Estimates, from a fitted model

For each compound: ML-estimated Debye temperature [kelvin]; ML-estimated linear thermal expansion coefficient [ppm/K]; ML-estimated formation enthalpy [eV/atom]; ML-estimated atomic volume [Å³/atom]
HfGeIr is 290, 9, -0.9, 16.37
SnNi2Cr (Fm-3m, No. 225) is 260, 14, -0.18, 13.63
Zn0.04Cd1.96HgS3 is 190, 3.4, -0.59, 25.0
SmAl0.76Ga0.24Ge (P-6m2, No. 187) is 370, 13, -0.73, 21.3
Ti2PrCu2 is 240, 12, -0.13, 18.51
Ir2CoHo is 210, 9, -0.53, 16.16
Ge0.31TePb0.69 is 170, 19, -0.31, 31.5
Mo6Ni6Si is 480, 9, -0.22, 12.81
Ga4Rh4La3 is 210, 11, -0.8, 20.1
Ba0.1Sr0.9Pb3 is 130, 22, -0.43, 31.3
Sm2Hf2O7 is 460, 8, -3.8, 13.51
Mo2Y3Sb2 is 270, 10, -0.68, 23.3
Ru2Hf (P6_3/mmc, No. 194) is 310, 7.8, -0.40, 16.01
Y2CaO4 is 490, 11, -3.7, 13.82
Zn2SiS4 is 340, 9, -1.0, 20.4
Dy3Te2S2 is 220, 12, -2.0, 26.8
AgNaB2C2 is 470, 13, -0.06, 12.42
CdSb2 is 170, 9, -0.03, 31.0
NaAl0.985Ga0.015Ge is 280, 24, -0.28, 21.7
Re3Ce2Ge5 is 270, 11, -0.50, 18.53
ZrGe5 (F-43m, No. 216) is 370, 12, -0.32, 18.68
CuGaV is 400, 13, -0.17, 13.42
Cs4GeTe4 (P-43n, No. 218) is 110, 30, -1.0, 46.3
Pt2Al2Dy (P4/nmm, No. 129) is 220, 11, -1.1, 17.73
Fe2Cu is 380, 13, 0.09, 12.05
In5Mo18Se28 is 180, 14, -0.57, 22.4
ZrTaScNiNb is 260, 9, -0.20, 18.48
Mn2.5802Pd0.0798B2Rh5 is 350, 11, -0.42, 12.22
Cu2.97Ag0.03SbTe4 is 200, 10, -0.12, 27.1
SiTe2Pb is 140, 14, -0.24, 31.0
K6CsSb4 is 160, 36, -0.56, 40.2
Al0.75W0.25BMo is 570, 7.2, -0.44, 11.71